A fitted model's guesses for possibly hypothetical materials (not calculations).

* MgNiF₄ (space group No. 109): ML-r²SCAN+U incompressibility 116 GPa
* HfZr₃Se₆ (space group No. 12), (2 0 1̄) face: ML-RPBE ΔE_N (RPBE) 0.02 eV
* Cs6K9Si5F35 (space group P4/mbm): ML-DFT-HSE06 clamped-ion dielectric permittivity ε(∞) 1.97
* MgS(100) (Fm3̄m) covered by YCuS₂(100) (Pnma): ML-r²SCAN+rVV10 (remark: this method failed a lab check) work of separation 0.45 J m⁻²
* Hf6FeAl2 (space group P3m1), (11-22) surface: ML-DFT-r2SCAN electron work function 3.80 eV
* Ca₃Al₂Sn₄ (space group No. 12): ML-r²SCAN+rVV10 incompressibility 45.9 GPa
* Mg₂LaMoO₅N (space group No. 4): ML-DFT-r2SCAN heat of formation -2.63 eV/atom
* PrNdW2N6 (space group Pc): ML-DFT-HSE06 clamped-ion dielectric permittivity ε(∞) 9.9